# Learned estimates of DFT results (not first-principles results)

Be2GeTe4 (P-1) | ML-r²SCAN+rVV10 | bulk modulus 37.5 GPa
niobium vanadium oxide NbVO5 (Cc) | ML-r²SCAN+U | electronic permittivity 4.88
gallium tin telluride GaSnTe (Pbam) | ML-r²SCAN+D4 | bulk modulus 23.3 GPa
ordered Zn0.2Hg0.8Si2 (I4/mmm) | ML-r²SCAN | bulk modulus 67 GPa
Fm-3m KBr (100)/F-43m AlAs (110) interface | ML-r²SCAN+rVV10 with HSE06 band edges | valence offset (film less substrate) -2.14 eV
MgCdS2 (Pmn21) | ML-HSE | electronic permittivity 4.42
CuAu(101) on LiGaO2(100) (β-NaFeO2 structure) | ML-r²SCAN+rVV10 with HSE06 band edges | electron barrier 2.14 eV
(010)-oriented dysprosium niobate surface (Pnna) | an ML model of the study of adsorption in HSE06+D4 (starting from r²SCAN's structures) | adsorption energy of OH by HSE06+D4 1.88 eV
(131)-oriented IST surface (C2/c) | ML-r²SCAN+rVV10 | surface energy 0.44 J/m2
C10H12Cl2N2Si (C2/c) | ML-r²SCAN+rVV10 | hole mass 7.8 m_e
Cu(Se) alloy at 700 K | ML-r²SCAN | free energy of segregation to grain boundaries -0.80 eV
amorphous Sb25Si12Te54Se9 | ML-r²SCAN with HSE06's shift (remark: a learned potential made the glass; this method failed a lab check) | predicted Tauc gap 0.94 eV
Ag2TiTeO6 (C2) | ML-GW (G0W0@r²SCAN) | predicted band gap 2.55 eV
rubidium lithium copper fluoride Rb4LiCu3F12 (I4/mmm) | ML-r²SCAN | shear modulus 29.8 GPa
ordered Mg0.25Cd0.75Te (P-43m), indium replacing cadmium | ML-r²SCAN+rVV10 with HSE06 band edges (remark: further charges may be stable) | transition level above valence band (+1/0) 1.93 eV
thallium copper fluoride Tl2CuF4 (P2/c) | ML-r²SCAN (remark: without LO-TO splitting) | highest zone-center phonon 477 cm-1
Co3(SeO3)2Cl2 (C2/m) | ML-r²SCAN+rVV10 | hole mass 6.4 m_e
barium hafnium oxide BaHf2O6 (P-31m), (2-1-11) surface plane, from the bulk band edges | ML-r²SCAN | ionization potential 6.49 eV
GeTe2 (P-3m1), (01-12) surface | ML-r²SCAN | work function 4.92 eV
yttrium gallium selenide Y3GaSe2 (Immm), (015) surface plane | an ML model of the study of adsorption in HSE06+D4 (starting from r²SCAN's structures) | adsorption energy of N by HSE06+D4 -1.13 eV
Os2Hg3PuO8F10 (Cmmm) | ML-r²SCAN+rVV10 | shear modulus 10.0 GPa
(100)-oriented scandium monosulfide surface (Fm-3m) | ML-r²SCAN | surface energy 0.57 J/m2
Im-3m Na(111) on Fd-3m YRh2(110) | ML-r²SCAN+rVV10 (remark: this method failed a lab check) | work of separation 1.51 J/m²
hafnium tantalum silicide Hf2TaSi2 (P4/mbm), (211) surface plane | ML-RPBE | adsorption energy of H by RPBE -1.18 eV
vanadium oxide V8O17 (P2_1/m) | ML-HSE | predicted band gap 0.68 eV
ZnPdGa2S5 (R3m) | ML-r²SCAN+rVV10 | predicted band gap 0.00 eV
F-43m GaP (110) on a P4_2/mnm CoF2 (110) substrate | ML-r²SCAN+rVV10 (remark: this method failed a lab check) | work of separation 0.85 J/m²
beryllium tin nitride BeSnN2 (Pna2_1) | ML-evGW0 | predicted band gap 3.06 eV
AgCuAlF6 (C2/c) | ML-r²SCAN+U | electron effective mass 29 m_e
(001)-oriented tetragonal zirconium dioxide surface | ML-r²SCAN+rVV10 | surface energy 1.61 J/m2
amorphous SiO2/HfO2 interface modified by an oxide layer of 75 at.% Nb and 25 at.% Ag on a cation basis | ML-r²SCAN (remark: a learned potential made the glass; this method failed a lab check; the HfO2 is largely crystalline) | threshold shift -0.443 V
Fe3Ta on an a-Al2O3 substrate, with 2 interfacial O atoms per nm² | ML-r²SCAN (remark: a learned potential made the glass; this method failed a lab check) | effective work function 4.27 eV